These calculated values have been blurred a little, so none is exact

formula  space group  system  theory  remark  result
α-Al2O3  -  hydrogen interstitial next to an extra, interstitial hydrogen atom  approximate HSE06  a lower state of H_i–H_i(+3) may be missing  complex binding energy, H_i(+1) + H_i(+1) + h⁺ → H_i–H_i(+3) 0.91 eV
β-Si3N4  -  interstitial O atom in the first coordination shell of C occupying one N site  approximate HSE06  -  defect-pair binding energy for C_N(-1) + O_i(0) → C_N–O_i(-1) 2.6 eV
α-quartz SiO2  P3221  F_O-S_O complex  approximate HSE06  F_O–S_O(+1) has rearranged away from the named sites  binding energy (attraction positive) for F_O(+1) + S_O(0) → F_O–S_O(+1) 1.11 eV
zircon, ZrSiO4  -  complex of yttrium in place of one zirconium atom and a H_i interstitial  approximate HSE06  -  binding energy (positive if they attract) (between neutral defects) 5.66 eV
silicon  -  1NN complex of one B atom in place of a host Si atom with the Pt-on-Si substitution  approximate HSE06  -  binding energy for all-neutral constituents 0.72 eV
α-SnO  -  complex of N substituting for O and the In_Sn substitutional defect at nearest-neighbour separation  approximate HSE06  -  binding energy of the neutral pair 0.81 eV
4H-SiC  -  complex of substitutional P on the C site and the O_i defect at nearest-neighbour separation  approximate HSE06  -  binding energy associated with P_C(+1) + O_i(-2) → P_C–O_i(-1) 0.8 eV
monoclinic HfO2  -  Mg on Hf's site next to interstitial H  approximate HSE06  the host may rearrange around Mg_Hf–H_i(+1)  binding energy (positive if they attract) (Mg_Hf(0) + H_i(+1) → Mg_Hf–H_i(+1)) 0.35 eV
HfZrO4  Pc  Ti on the Hf sublattice with one La atom in place of a host Hf atom as its nearest neighbour, an ordered alloy  approximate HSE06  the host may rearrange around La_Hf–Ti_Hf(+2); the host may rearrange around La_Hf(+2); the host may rearrange around Ti_Hf(+2)  binding energy (positive if they attract) (Fermi level at the host's own trapped hole's level) 0.28 eV
zincite (ZnO)  -  O vacancy next to substitutional N on the O site  approximate HSE06  -  binding energy when E_F lies at mid-gap 0.89 eV
bixbyite Sc2O3  -  substitutional Mg on the Sc sublattice paired with substitutional N on the O sublattice  approximate HSE06  -  complex binding energy for total charge +3 1.75 eV
rutile SnO2  P42/mnm  F_O-Zn_Sn pair  approximate HSE06  -  binding energy (positive if they attract) (Fermi level at the conduction band's bottom) 1.82 eV